Estimates for ideal, clean interfaces

GaN(10-10) (P6<sub>3</sub>mc)/4H SiC(0001)B interface by estimated r²SCAN+rVV10 -> work of separation 3.09 J/m²
TiGa<sub>3</sub>(112) (I4/mmm)/LuN(100) (Fm-3m) interface by estimated r²SCAN+rVV10 (remark: this method failed a lab check: work of separation) -> work of separation 1.34 J/m²
TaN(11-20) (P-6m2)/Ru(10-11) (P6<sub>3</sub>/mmc) interface by estimated r²SCAN+rVV10 -> work of separation 4.55 J/m²
NbRu(101) (P4/mmm)/BaSiN<sub>2</sub>(010) (Cmce) interface by estimated r²SCAN+rVV10 (remark: this method failed a lab check: work of separation) -> work of separation 1.47 J/m²